Estimates for ideal, clean interfaces

We ran ML-r2SCAN+rVV10 on an AgMg(110)/Ta-ended ditantalum nitride (0001) stack (remark: this method has passed no lab check, and failed one on pairs that react) and found that its work of separation is 3.1 J/m².
When a platinum(100)/CuAu3(110) stack is calculated with ML-r2SCAN+rVV10, the work of separation is 3.5 J/m².
We ran ML-r2SCAN+rVV10 on a palladium(111)/rutile-type titanium dioxide (100) stack (remark: this method failed a lab check: a work of adhesion's change between two substrates) and found that its work of separation is 0.9 J/m².
When P63cm GdInO3(10-10) on Cmce Ba2PdF6(100) is calculated with ML-r2SCAN+rVV10, the work of separation is 1.7 J/m².